## V2Cr6Mn (P63mc)
ML-DFT (r2SCAN) results
electron-phonon resistivity at 300 K: 41.2 μΩ cm

## ScNi₂B (Pnma, orthorhombic)
ML-DFT (PBEsol) results
electron-phonon resistivity at 300 K: 43.7 μΩ cm

## SbMoGe3 (I4mm)
ML-DFT (r2SCAN) results
electron-phonon resistivity at 300 K: 49 μΩ cm

## Sr₆Si₁₂Ni₁₆Pt₃W₂ (C2/m, monoclinic)
ML-DFT (r2SCAN) results
electron-phonon resistivity at 300 K: 70 μΩ cm

## Hf₆CoBi₂ (P6̄2m, hexagonal)
ML-DFT (r2SCAN) results
electron-phonon resistivity at 300 K: 66 μΩ cm

## Ru₄Si (I4/m, tetragonal)
ML-DFT (PBEsol) results
electron-phonon resistivity at 300 K: 39.1 μΩ cm

## CaPd₅ (P6/mmm, hexagonal)
ML-DFT (r2SCAN) results
electron-phonon resistivity at 300 K: 19.9 μΩ cm

## ErZn₂ (Imma, orthorhombic)
ML-DFT (r2SCAN) results
electron-phonon resistivity at 300 K: 27.9 μΩ cm

## HfAuCd (P63/mmc)
ML-DFT (r2SCAN) results
electron-phonon resistivity at 300 K: 30.3 μΩ cm

## Hf₂GaN (P6₃/mmc, hexagonal)
ML-DFT (r2SCAN) results
electron-phonon resistivity at 300 K: 22.8 μΩ cm

## Tc₅FeRh₂ (Amm2, orthorhombic)
ML-DFT (PBEsol) results
electron-phonon resistivity at 300 K: 34.4 μΩ cm

## Tm₂B₂Pd₃Rh₃ (Cmcm, orthorhombic)
ML-DFT (r2SCAN) results
electron-phonon resistivity at 300 K: 30.9 μΩ cm

## SmNi3Ge3 (I4/mmm)
ML-DFT (PBEsol) results
electron-phonon resistivity at 300 K: 29.0 μΩ cm

## Gd₂Hg₃Sn₃ (Pmmm, orthorhombic)
ML-DFT (r2SCAN) results
electron-phonon resistivity at 300 K: 29.9 μΩ cm

## Y₃Mg₁₆Zn₁₆Bi (P1, triclinic)
ML-DFT (PBEsol) results
electron-phonon resistivity at 300 K: 30.0 μΩ cm

## Th₅O (R3̄m, rhombohedral)
ML-DFT (r2SCAN) results
electron-phonon resistivity at 300 K: 35.9 μΩ cm